Estimates from a network trained on simulations.

* Au3Ga/a-ZrO2 interface: ML-DFT (r2SCAN) (remark: a learned potential made the glass; this method failed a lab check) effective work function 4.30 eV
* crystalline Ni3Ta on amorphous ZrO2: ML-DFT (r2SCAN) (remark: a learned potential made the glass; this method failed a lab check) effective work function 4.01 eV
* Zr3Cd on amorphous HfO2 with 2 O/nm² between them: ML-DFT (r2SCAN) (remark: a learned potential made the glass; this method failed a lab check) effective work function 3.56 eV
* crystalline MoIrN2/a-Al2O3 interface, interfacial oxygen 4.5 nm⁻²: ML-DFT (r2SCAN) (remark: a learned potential made the glass; this method failed a lab check) effective work function 5.39 eV
* crystalline YZrN2 on amorphous ZrO2: ML-DFT (r2SCAN) (remark: a learned potential made the glass; this method failed a lab check) effective work function 3.41 eV
* CuRu/a-SiO2 interface: ML-DFT (r2SCAN) (remark: a learned potential made the glass; this method failed a lab check) effective work function 4.11 eV
* largely disordered Hf3Pd/a-HfSiO4 interface: ML-DFT (r2SCAN) (remark: a learned potential made the glass; this method failed a lab check) effective work function 3.88 eV
* crystalline W3V on amorphous HfO2: ML-DFT (r2SCAN) (remark: a learned potential made the glass; this method failed a lab check) effective work function 3.93 eV
* Sn3Pb/a-HfO2 interface: ML-DFT (r2SCAN) (remark: a learned potential made the glass; this method failed a lab check) effective work function 4.22 eV
* Au3Pb on amorphous SiO2: ML-DFT (r2SCAN) (remark: a learned potential made the glass; this method failed a lab check) effective work function 4.08 eV
* MgNb on amorphous HfO2 with 4.5 O/nm² between them: ML-DFT (r2SCAN) (remark: a learned potential made the glass; this method failed a lab check) effective work function 3.44 eV
* crystalline W3HfC4/a-Al2O3 interface, interfacial oxygen 4.5 nm⁻²: ML-DFT (r2SCAN) (remark: a learned potential made the glass; this method failed a lab check) effective work function 4.29 eV
* crystalline Nb3ZrN4/a-ZrO2 interface: ML-DFT (r2SCAN) (remark: a learned potential made the glass; this method failed a lab check) effective work function 3.58 eV
* crystalline TiWC2/a-HfO2 interface, interfacial oxygen 4.5 nm⁻²: ML-DFT (r2SCAN) (remark: a learned potential made the glass; this method failed a lab check) effective work function 4.00 eV
* Pt3Sb/a-ZrO2 interface: ML-DFT (r2SCAN) (remark: a learned potential made the glass; this method failed a lab check) effective work function 4.85 eV
* HfMo/a-Al2O3 interface, interfacial oxygen 7 nm⁻²: ML-DFT (r2SCAN) (remark: a learned potential made the glass; this method failed a lab check) effective work function 3.87 eV